Estimates, from a fitted model

For each compound: ML-estimated volume per atom [Å³]; ML-estimated total thermal conductivity [W/(m K)]; ML-estimated highest phonon frequency [cm⁻¹]
Br1 Cs3 Mo1 O1 S3 | 33 0.59 827
Ru1 W3 | 15.3 19.1 246
Rb7Au5S2 | 34 0.79 192
Ni1 O5 P1 Ta1 | 11.8 3.48 1103
Br3 Cu3 Gd1 H6 O6 | 13.0 2.03 2516
Sb1 Se1 V1 (P2_13, cubic) | 19.9 2.46 288
Cr4 Cu1 O14 Sb1 | 14.7 2.69 1020
Ag2MgS2 | 19.1 0.63 313
Cu3 Er1 Mn4 O12 (Pn-3, cubic) | 9.5 3.98 652
Cs2WO3.8Cl2.2 | 25 0.88 1035
C5 Co1 Cs2 N6 O1 | 19.9 1.68 2287
Ca1 O3 Tb1 | 13.8 3.57 650
Al1 As1 La1 O1 | 19.9 4.86 546